Output of a DFT surrogate for possibly hypothetical materials (not simulated directly).

a (010)-oriented orthorhombic Mg2ZrS4 surface (space group Cmcm) was studied in ML-r²SCAN+rVV10, where its IP equals 6.3 eV. Within ML-r2SCAN, a (111)-oriented orthorhombic AgAlTeSe surface (space group I2_12_12_1) is found to have an IP of 5.6 eV.